Neural-network predictions for known or invented materials.

ML-r²SCAN+rVV10 run on (Sc2O3)0.6(Ga2O3)0.32(Bi2O3)0.08 glass (remark: a learned potential made the glass) finished: elastic modulus = 119 GPa
ML-r2SCAN meta-GGA run on LiGa12Fe3Pt3 (Pm) finished: estimated energy band gap = 0.00 eV